Estimates for ideal, clean interfaces

Calculations on TbTe(100) [Fm-3m] on Ti(10-11) [P63/mmc] with ML-estimated r²SCAN+rVV10 yield a work of interfacial separation of 2 J m⁻².

With ML-estimated r²SCAN+rVV10, we obtain for Bi2O2Se(101) [I4/mmm] on MgAl2Se4(0001) [R-3m] a work of interfacial separation of 0.3 J m⁻².

Calculations on CoSn2(100) [I4/mcm] on V3Sb(110) [Pm-3n] with ML-estimated r²SCAN+rVV10 yield a work of interfacial separation of 4.1 J m⁻².

Calculations on Cu3Au(111) [Pm-3m] on BeO(0001)B [P63mc] with ML-estimated r²SCAN+rVV10 (remark: this method failed a lab check: work of separation) yield a work of interfacial separation of 1.2 J m⁻².

With ML-estimated r²SCAN+rVV10, we obtain for HfSe3(001) [P21/m] on K2S(110) [Fm-3m] a work of interfacial separation of 0.4 J m⁻².

Calculations on PtGe2(110) [Pnnm] on AlPO4(0001) [P3121] with ML-estimated r²SCAN+rVV10 (remark: this method failed a lab check: work of separation) yield a work of interfacial separation of 0.9 J m⁻².

Calculations on Ni2Si(001) [Pnma] on CaZnF4(001) [I41/a] with ML-estimated r²SCAN+rVV10 (remark: this method failed a lab check: work of separation) yield a work of interfacial separation of 0.6 J m⁻².

Calculations on Co(111) [Fm-3m] on Cu3Au(100) [Pm-3m] with ML-estimated r²SCAN+rVV10 yield a work of interfacial separation of 3.6 J m⁻².